{"compound": "In0.125Al0.0625Ga0.8125Sb/InSb heterojunction on GaSb(001)", "method": "ML-HSE06 with spin–orbit coupling", "remark": "this method failed a lab check", "valence band offset of In0.125Al0.0625Ga0.8125Sb with respect to InSb [eV]": -0.29}
{"compound": "Ce(001)/lithiophosphate-type Li3PO4(010) interface", "method": "ML-r²SCAN+rVV10 with HSE06 band edges", "n-type barrier height [eV]": 2.58}
{"compound": "CrMo3O12", "space_group": "P1, no. 1", "method": "ML-r²SCAN", "CBM effective mass [m_0]": 6.1}
{"compound": "BeHf2N3 (010) surface", "space_group": "Pnma, no. 62", "method": "ML-RPBE", "adsorption energy of atomic oxygen at the GGA-RPBE level [eV]": -0.94}
{"compound": "tetragonal TlInSe2(100) on hexagonal SrCuAs(0001)", "method": "ML-r²SCAN+rVV10", "remark": "this method failed a lab check", "interface separation energy [J/m2]": 0.87}
{"compound": "Ca2ThO4", "space_group": "I4/mmm, no. 139", "method": "ML-r²SCAN, over all directions", "CBM effective mass [m_0]": 0.62}
{"compound": "Mn6CrSnO11F8", "space_group": "P21/c", "method": "ML-HSE", "estimated energy gap [eV]": 1.77}
{"compound": "Bi0.5Y0.5ScO3/PbHfO3 heterojunction on PbHfO3(001)", "method": "an ML model of a dielectric-dependent hybrid with spin–orbit coupling", "remark": "this method failed a lab check", "valence band offset of Y0.5Bi0.5ScO3 with respect to PbHfO3 [eV]": -0.11}
{"compound": "monoclinic As2Se3(010) on rhombohedral SbI3(0001)", "method": "ML-r²SCAN+rVV10", "remark": "this method failed a lab check", "interface separation energy [J/m2]": 0.23}
{"compound": "ZnO/In0.125Al0.875N on GaN(10−10)", "method": "ML-HSE06 with spin–orbit coupling", "remark": "this method failed a lab check", "valence band offset of ZnO with respect to In0.125Al0.875N [eV]": 0.49}
{"compound": "ordered Zr0.25Ti0.75O2", "space_group": "P2/c, no. 13", "method": "ML-r²SCAN", "bulk elastic modulus [GPa]": 204}
{"compound": "Pm-3m Sr3SnO(110) on I-42m Cu2ZnGeSe4(001)", "method": "ML-r²SCAN+rVV10 with HSE06 band edges", "remark": "this method failed a lab check", "n-type barrier height [eV]": 0.22}